These calculated values have been blurred a little, so none is exact

[approximate r2SCAN] Ir (Fm-3m), vacancy-assisted Mg on Ir sites (with V_Ir), fcc: energy barrier for diffusion (excluding formation) (in all three dimensions) = 2.94 eV
[approximate HSE06] monoclinic HfO2, sulfur substituting for oxygen paired with strontium on the hafnium site: stabilization energy of the pair in S_O(+2) + Sr_Hf(-2) → S_O–Sr_Hf(0) = 1.38 eV
[approximate HSE06] 4H-SiC, F replacing a C atom paired with interstitial O (remark: at or just beyond a band edge in HSE06): ε(0/-1) above the valence band maximum = 3.38 eV
[approximate r2SCAN] SiO2 (P3221), interstitial Sb diffusion, α-quartz, charge -1 (remark: r2SCAN's barrier changed by +0.34 eV from the smaller supercell to the larger, so it may not be converged in the cell's size; The lowest form's or the saddle's largest moves, in the smaller cell and then in HSE06, add up to over 0.8 Å, so HSE06's value is less sure): rate-limiting migration barrier (along [0 0 1]) = 1.45 eV
[approximate HSE06] HfSiO4 (I41/amd), H_i interstitial beside P in place of one Si atom: Fermi-level-dependent binding energy at the valence band's top = 0 eV
[approximate HSE06] sapphire (Al2O3), one N atom in place of a host O atom directly beside one N atom in place of a host O atom (remark: the host may rearrange around N_O–N_O(+3)): complex binding energy, N_O(+1) + N_O(+2) → N_O–N_O(+3) = 2.59 eV
[approximate HSE06] wurtzite ZnO (P63mc), Cu atom occupying a Zn site paired with a Na atom occupying a Zn site (remark: a level of Na_Zn may be missing): neutral-state association energy = 1.26 eV
[approximate HSE06] zinc-blende GaP, O occupying one P site directly beside the Ga monovacancy: transition level below conduction band (0/-1) = 1.33 eV